Surrogate-model predictions

wurtzite ZnO [P63mc], Ca on Zn's site next to a vacancy of O by ML-estimated DFT-HSE06 -> pairing energy (energy released on pairing) for Ca_Zn⁰ + Va_O⁰ -> (Ca_Zn-Va_O)⁰ -0.1 eV
wurtzite AlN [P63mc], P on Al's site next to Y on Al's site by estimated DFT-HSE06 -> pairing energy (energy released on pairing) for neutral defects 0.57 eV
rhombohedral AlLaO3, Ti_Al-Ti_La complex by ML-estimated DFT-HSE06 -> pairing energy (energy released on pairing) for Ti_Al⁺¹ + Ti_La⁺¹ -> (Ti_Al-Ti_La)⁺² 0.11 eV
beta-Ga2O3 [#12], Zn_Ga-K_i complex by ML-estimated DFT-HSE06 -> pairing energy (energy released on pairing) for Zn_Ga⁺¹ + K_i⁺¹ -> (Zn_Ga-K_i)⁺² 0.03 eV
monoclinic HfO2 [P21/c], Ba on Hf's site next to Mo on Hf's site by ML-DFT-HSE06 -> pairing energy (energy released on pairing) for neutral defects 4.01 eV
h-BN, As_B-La_B complex by ML-DFT-HSE06 -> pairing energy (energy released on pairing) for Fermi energy at the valence band edge -0.93 eV
bixbyite In2O3, Hf_In-Y_In complex by ML-DFT-HSE06 -> pairing energy (energy released on pairing) for Hf_In⁺¹ + Y_In⁰ -> (Hf_In-Y_In)⁺¹ 0.07 eV
4H-SiC, F_C-Ge_C complex by estimated DFT-HSE06 -> pairing energy (energy released on pairing) for F_C⁺¹ + Ge_C⁰ -> (F_C-Ge_C)⁺¹ 1.03 eV
diamond cubic Si [Fd-3m], interstitial Si next to interstitial Si by ML-predicted DFT-HSE06 -> pairing energy (energy released on pairing) for neutral defects 3.64 eV
ordered Hf0.5Zr0.5O2 [#7], Sc_Hf-O_i complex, an ordered alloy by surrogate DFT-HSE06 -> pairing energy (energy released on pairing) for Sc_Hf⁻¹ + O_i⁺² -> (Sc_Hf-O_i)⁺¹ 0.82 eV
zincblende GaAs [#216], S_As-Li_i complex by ML-estimated DFT-HSE06 -> pairing energy (energy released on pairing) for S_As⁺¹ + Li_i⁺¹ + 2 e⁻ -> (S_As-Li_i)⁰ -0.03 eV
β-Si3N4 [#176], Sc_Si-Zr_Si complex by surrogate DFT-HSE06 -> pairing energy (energy released on pairing) for Sc_Si⁻¹ + Zr_Si⁻² -> (Sc_Si-Zr_Si)⁻³ -0.76 eV
hexagonal La2O3 [#164], C_La-Hf_La complex by surrogate DFT-HSE06 -> pairing energy (energy released on pairing) for C_La⁻⁵ + Hf_La⁰ -> (C_La-Hf_La)⁻⁵ 1.02 eV
hexagonal GaN, S_N-Ta_Ga complex by ML-DFT-HSE06 -> pairing energy (energy released on pairing) for S_N⁺¹ + Ta_Ga⁺¹ -> (S_N-Ta_Ga)⁺² -0.5 eV
zincblende Si0.5Ge0.5, F_i-O_i complex, an ordered alloy by estimated DFT-HSE06 -> pairing energy (energy released on pairing) for F_i⁺¹ + O_i⁰ -> (F_i-O_i)⁺¹ 0.53 eV
InGaZnO4 [P2/m], La on Zn's site next to Re on In's site, an ordered alloy by surrogate DFT-HSE06 -> pairing energy (energy released on pairing) for La_Zn⁺¹ + Re_In⁺⁴ -> (La_Zn-Re_In)⁺⁵ -1.02 eV